Surrogate-model predictions for real and hypothetical materials (not first-principles results)

Crystal & Symmetry & System & Method & Remark & Result \\
\hline
Au$_3$RhCa$_2$Ge$_4$ & P$\bar{4}$m2 & (112) surface & ML-RPBE & - & adsorption energy of OH by RPBE -0.5 eV \\
amorphous Ge64Mg36 oxide & - & - & ML-r2SCAN meta-GGA & a learned potential made the glass & static dielectric constant 9 \\
WIr contact to SiGe (110) & - & - & ML-r2SCAN meta-GGA & - & interface energy 0.5 J/m² \\
amorphous SiO$_2$-TiO$_2$-SrO-Al$_2$O$_3$ (23.8 mol% TiO$_2$, 22.7 mol% SrO and 8.1 mol% Al$_2$O$_3$, balance SiO$_2$) & - & - & ML-r2SCAN with HSE06's shift & a learned potential made the glass; this method failed a lab check & estimated Tauc gap 4.7 eV \\
C$_3$Te$_4$ & R$\bar{3}$m & (0001) surface & ML-r2SCAN+D4 & - & work function 4.2 eV \\
WScCa$_2$O$_6$ & P2$_1$/c & neutral O monovacancy (VO), O-rich & ML-r2SCAN+U & - & formation energy 6.2 eV \\
ZrCu$_2$Sb$_2$O$_4$Se$_2$ & I4/mmm & (103) surface & ML-r2SCAN meta-GGA & - & surface energy 0.5 J/m² \\
Cr11Co4 & P42/mnm & - & ML-r2SCAN meta-GGA & - & plasma frequency 1.6 eV \\
In$_3$SmS$_6$ & P2$_1$/m & (10$\bar{1}$) surface & ML-r2SCAN meta-GGA & 4f levels left out & ionization potential 6.3 eV \\
F-43m BeSe(110) on I41/a SrMoO4(001) & - & - & ML-r2SCAN+rVV10 with HSE06 band edges & - & valence offset (film less substrate) 3.3 eV \\
C$_{20}$H$_{36}$NiS$_8$ & P$\bar{1}$ & - & ML-QSGW & - & estimated band gap 2.9 eV \\
Sc4NBa2Sb & Fmm2 & - & ML-r2SCAN meta-GGA & - & plasma frequency 1.6 eV \\
Y2In on Si(110), with segregated F & - & - & ML-r2SCAN meta-GGA & - & interface energy -1.8 J/m² \\
AlCoLiF$_6$ & P4$_2$nm & - & ML-HSE06 hybrid DFT & - & estimated band gap 5.3 eV \\
tetragonal K$_2$TeBr$_6$ & - & - & ML-r2SCAN+rVV10 & - & formation energy -1.1 eV per atom \\
GaSb$_{0.5}$As$_{0.5}$–GaSb heterointerface, strained to InP (001) & - & - & ML-HSE06 with spin–orbit coupling & this method failed a lab check & hole barrier from the first layer into the second -0.5 eV \\
TiScMnO$_5$ & Cc & (010) surface, from the bulk band edges & ML-r2SCAN+U & - & ionization potential 6.1 eV \\
HgMg$_2$Te$_3$ & Imm2 & - & ML-r2SCAN and r2SCAN+rVV10 & - & static dielectric constant 10 \\
MnRhCuO$_6$ & P422 & neutral O monovacancy (VO), O-rich & ML-r2SCAN meta-GGA & - & formation energy 1.4 eV \\
amorphous Co$_{71}$Ta$_{21}$B$_8$ & - & - & ML-r2SCAN meta-GGA & a learned potential made the glass & formation energy 0.0 eV/atom \\
amorphous Si$_{0.66}$N$_{0.34}$ (ρ = 2.360 g/cm³) & - & - & ML-r2SCAN+rVV10 & a learned potential made the glass & Young's modulus 142 GPa \\
InFeCuO$_4$ & P2/m & - & ML-r2SCAN meta-GGA & - & electronic permittivity by r2SCAN 5.7 \\
amorphous Ta49Te44Y7 oxide & - & - & ML-r2SCAN meta-GGA & a learned potential made the glass & formation energy -2.3 eV/atom \\
Ti3Ir2Zn & P-3m1 & (0001) surface & ML-RPBE & - & adsorption energy of H by RPBE -0.4 eV \\